Read every value below as a machine-learned estimate of what the stated method would give, not as a calculation or measurement. Some random noise has been added.

The estimated HSE06 result for the pair binding energy (energy of the isolated neutral defects minus that of the neutral pair) of Ge (Fd-3m) containing substitutional Cu on the Ge site and the Mo_i defect as nearest neighbours is about 2.4 eV.
Based on estimated r2SCAN, the interface segregation energy (referenced to the dopant inside the semiconductor, negative if the best interface site attracts it) for an interface between IrSi and SiGe(001) containing substitutional Se (remark: an idealized interface) is estimated at -2.1 eV.
The short answer is that the estimated HSE06 interstitial detachment energy (cost of moving the added interstitial far from the cluster, all species neutral) for an interstitial Au atom attached to a complex of one vacancy and three Be on adjoining lattice sites in Ge (Fd-3m) is about 4.35 eV.
Going by estimated r2SCAN, the relaxed work of adhesion for the Nb(110)-on-Pb-ended tetragonal perovskite-type PbTiO3(100) interface carrying 4.6e14 atoms/cm² of H (remark: not checked against measurements) should be 0.7 J/m².
For Fe(110) on NaCl(110) (rock salt structure) with 9.1e14 atoms/cm² of Si between them (remark: not checked against measurements), the estimated r2SCAN interfacial work of separation is 0.16 J/m².
For a complex of an extra Na atom between lattice sites and one Ru atom in an interstitial position at nearest-neighbour separation in SiGe, ordered as zinc blende (the real alloy is random) (remark: all defects neutral), we find the estimated HSE06 pair binding energy to be 0.45 eV.
What does estimated HSE06 give for the neutral-pair binding energy of a single C vacancy and substitutional As on the Si site side by side in 3C-SiC? 1.96 eV.
For Cd(0001) on V-ended VB2(0001) (aluminium diboride structure) with 3.7e14 atoms/cm² of C trapped beneath the film (remark: not checked against measurements), estimated r2SCAN gives the interfacial work of separation (both surfaces relaxed, impurity retained by the one that binds it more strongly) as 1.9 J/m².
In the estimated r2SCAN description of the Pd(001)-on-HfO2(210) (polar orthorhombic hafnia structure) interface carrying S at a dose of 7.0e14 cm^-2 (remark: not checked against measurements), the work of separation (relaxed separated slabs minus the joined interface, per unit area, with the impurity on its preferred side) is about 0.15 J/m2.
For reference, the estimated HSE06 total vacancy-dopant binding energy for a vacancy whose nearest neighbours include one Si and three In in Ge (remark: all defects neutral) is 3.0 eV.
For a system consisting of an interstitial Ru atom in the first coordination shell of the H_As substitutional defect in GaAs (F-43m), the estimated HSE06 binding energy (energy released when two neutral defects form a neutral pair) is 2.10 eV.
[estimated HSE06] The binding energy (energy released when two neutral defects form a neutral pair) for a defect pair in SiGe, ordered as zinc blende (the real alloy is random) with Ta occupying one Ge site next to the Zn_Ge substitutional defect is about 1.5 eV.
Applied to a complex of the Zn-on-Ge substitution and substitutional Co on the Ge site at nearest-neighbour separation in rutile GeO2, estimated HSE06 gives the binding energy (drop in energy from two distant neutral defects to one neutral pair) as 0.4 eV.
The entry for a single Ti atom replacing Zn directly beside Ag at an interstitial site in crystalline InGaZnO4, with Ga and Zn ordered in rows records the estimated HSE06 binding energy (energy released when two neutral defects form a neutral pair) as 0.1 eV.
[estimated HSE06] The neutral-pair binding energy (positive when the pair is more stable than its separate neutral parts) for one vanadium atom in an interstitial position adjacent to the Mn_i defect in Ge is 2.55 eV.
The table lists the estimated HSE06 defect-defect binding energy for Nb substituting for In next to Pt on the In sublattice in InGaZnO4 (remark: all defects neutral) as -0.3 eV.
Entry for interstitial Mn as a nearest neighbour of Bi on the Si sublattice in SiGe, ordered as zinc blende (the real alloy is random): estimated HSE06 pair stabilization energy (energy saved by combining two neutral defects into a neutral complex) = -0.3 eV.
Using estimated HSE06, we find that the binding energy of the added interstitial for the H interstitial held at the vacancy-centred NV cluster in Ge (Fd-3m) (remark: all defects neutral) is 2.22 eV.
